Note: every value here is a machine-learned estimate of the named method's result; none was calculated or measured. Some random noise has been added.

The ML-HSE06 functional places the pairing energy for neutral defects (energy cost of separating the pair) for a complex of a carbon atom occupying a titanium lattice site and an oxygen monovacancy (C_Ti–V_O) in anatase (titanium dioxide) at 1.3 eV.
Within the ML-HSE06 approximation, the E_bind for neutral defects (isolated defects minus complex) for Co_Ge-B_i in zinc-blende Si0.5Ge0.5 (an ordered alloy) takes the value about 3.4 eV.
For reference, the ML-HSE06 complex binding energy (neutral defects, energy cost of separating the pair) for a Fe–Zn defect pair (Fe_{i}–Zn_{i}) in germanium is 1.5 eV.
Based on ML-r2SCAN, the bulk-to-interface segregation energy for the N_i defect at the interface of Si (111) with an overlayer of VIr3 (remark: an idealized interface) is estimated at -1.6 eV.
Checked the ML-HSE06 binding energy of the complex (energy released on pairing) for neutral defects for Bi substituting for O next to Te substituting for O in bixbyite indium oxide (Ia-3) and got about 0.73 eV.
The E_b (energy cost of separating the pair) for neutral pair from neutral constituents obtained with ML-HSE06 for the (Ru_Ga + V_Sb) complex in gallium antimonide (GaSb) is 1.6 eV.
System: ML WSe2 containing sulfur substituting for Se and chromium at a site normally held by W as nearest neighbours; functional: ML-HSE06; neutral complex binding energy: about 0.3 eV.
For the association energy (> 0 is attractive) for neutral defects of the Sb–B complex (Sb<sub>Ge</sub>–B<sub>Ge</sub>) in α-germanium, ML-HSE06 yields 0.9 eV.
If you need the relaxed work of adhesion for the Ir (001)/lithium metasilicate-structured Li2SiO3 (100) junction incorporating 1.1e15 atoms/cm² of nitrogen (remark: not checked against measurements), ML-r2SCAN gives about 0.1 J/m².
The short answer is that the ML-r2SCAN film-substrate work of separation (including relaxation, with the impurity remaining on the surface where it is more stable) for a film of Sn (100) on rock salt-structured KCl (001) with carbon at 2/3 monolayer coverage at the interface (remark: not checked against measurements) is about 0.0 J/m².
As for Pd (001) deposited over phosphorus at an areal density of 6.0 nm^-2 on rutile-structured RuO2 (100) (remark: this method has passed no lab check, and failed one on pairs that react), the relaxed work of separation (impurity left on the energetically preferred surface) with ML-r2SCAN+rVV10 comes out at 1.92 J/m².
The predicted interface segregation energy (lowest-energy interface site minus semiconductor bulk site) for the Ta (bcc)/SiGe (001) heterointerface hosting one boron atom in place of a host Si atom (remark: an idealized interface), using ML-r2SCAN, is -0.8 eV.
The ML-HSE06 result for the binding energy (positive if they attract) (between neutral defects) of a complex of tungsten substituting for silicon and tin substituting for silicon in zinc-blende Si0.5Ge0.5 (F-43m, No. 216, chemically ordered alloy) is about 0.33 eV.
